Machine-learning estimates, not calculations

When Pm-3m YPd3(110) on Pm-3m SrZrO3(100) is calculated with surrogate r²SCAN+rVV10 (remark: this method failed a lab check: work of separation), the interfacial work of separation is 1.8 J/m^2.